A machine-learned model estimated all of the following values to approximate the stated functional; they are not calculations or measurements. Some random noise has been added.

The ML-predicted HSE06 value of the pair binding strength (energy by which the neutral pair lies below its separate neutral constituents) for the C interstitial and an extra Cu atom between lattice sites side by side in rutile TiO2 is 0.3 eV.
Estimated binding energy (energy released when two neutral defects form a neutral pair) for the 1NN complex of a single Li interstitial with an interstitial Na atom in quartz-type GeO2 (ML-predicted HSE06): 1.4 eV.
Method: ML-predicted HSE06; property: association energy (energy released on pairing, with all species neutral); structure: the Mn interstitial in the first coordination shell of a single O interstitial in rutile GeO2; value: 2.4 eV.
For In occupying one Cu site in the first coordination shell of a single Ag interstitial in cuprite Cu2O, we find the ML-predicted HSE06 neutral binding energy (referenced to the two isolated neutral defects, positive if pairing is favoured) to be about 1.68 eV.
When the centre in Al2O3 (R-3c) resulting from the capture of an interstitial Pt atom by the V_O defect is treated with ML-predicted HSE06, the neutral binding energy (referenced to the two isolated neutral defects, positive if pairing is favoured) is 7.2 eV.
Entry for a single vanadium atom replacing Zn adjacent to a single P atom replacing S in zinc-blende ZnS: ML-predicted HSE06 neutral-pair binding energy = about 3.5 eV.
Our ML-predicted HSE06 estimate of the pair binding strength (energy by which the neutral pair lies below its separate neutral constituents) for an extra N atom between lattice sites immediately neighbouring the N_i defect in cuprite Cu2O is about 3.40 eV.
The ML-predicted HSE06 value of the binding energy for substitutional Si on the S site next to a single Sc adatom in monolayer WS2 (remark: all defects neutral) is 3.0 eV.
Going by ML-predicted HSE06, the binding energy (drop in energy from two distant neutral defects to one neutral pair) for the S monovacancy and Ca substituting for W in adjacent positions in the bulk 2H-WS2 lattice should be 1.03 eV.
Our ML-predicted HSE06 estimate of the neutral complex binding energy for the N-on-As substitution paired with an interstitial W atom at nearest-neighbour distance in zinc-blende AlAs is 0.48 eV.
Entry for As on the O sublattice directly beside Zr occupying one Be site in BeO (remark: all defects neutral): ML-predicted HSE06 defect-defect binding energy = about 4.4 eV.
Note on the 1NN complex of a single H atom replacing O with substitutional As on the Zr site in zircon, ZrSiO4: pairing energy (isolated neutral defects minus neutral pair, positive if bound) with ML-predicted HSE06 is 4.5 eV.
In the ML-predicted HSE06 description of As substituting for O adjacent to substitutional Nb on the Ti site in TiO2 (I41/amd), the complex binding energy (sum of the two neutral formation energies minus that of the neutral pair) is 1.5 eV.
For 3C-SiC with interstitial Cl sitting right next to the Au_Si substitutional defect (remark: all defects neutral), the ML-predicted HSE06 pair binding energy is 1.97 eV.
